Estimates, from a fitted model

# ML-estimated formation enthalpy [eV/atom]; ML-estimated melting temperature [K]; ML-estimated average atomic volume [Å³]; ML-estimated Debye temperature Θ_D [kelvins]
SrBi$_{2}$ = -0.67 1000 33.4 150
KCdBr3 = -1.48 700 30.3 150
Rb2NaNdCl6 = -2.43 1000 30.8 190
Zn$_{2}$SbHS$_{5}$ = -0.52 880 21.5 240
SnI = -0.37 580 37.0 130
ScI$_{3}$ = -1.40 1000 38.3 130
Ce$_{2}$PrGaO$_{6}$ = -3.44 2200 14.28 390
BeRu = -0.26 2200 10.66 600
RbSe$_{2}$ = -0.74 710 33.9 140
Mg$_{2}$SbBr$_{4}$Cl$_{5}$ = -1.35 520 28.8 160
tetragonal TiF [P4$_{2}$/mmc] = -2.07 1400 12.75 420
Yb$_{7}$CoO$_{12}$ = -3.43 2300 12.75 390
Ag$_{4}$Cl$_{3}$ = -0.52 720 21.2 140
PtCoO$_{4}$ = -0.77 1200 10.32 390
Zn$_{16}$S$_{7}$ = -0.49 1100 18.60 290
Ti$_{2.67}$W$_{0.33}$O$_{6}$ = -3.13 1900 10.70 660
IrF$_{4}$ = -1.48 590 12.98 210
Mn2Mo [P63/mmc] = -0.05 1800 12.95 450
Sr$_{6}$Ni$_{23}$ = -0.07 1400 15.10 320
Tl$_{12}$Sb$_{4}$S$_{13}$ = -0.37 660 27.4 120
NaMg$_{2}$ = 0.00 680 27.2 330
Na2Sm2O4 = -3.03 2200 14.69 410
CsEuCuI$_{2}$Cl$_{3}$ = -1.74 770 33.3 130
AlCa$_{2}$ClO$_{9}$Si$_{3}$ = -3.28 1700 13.12 570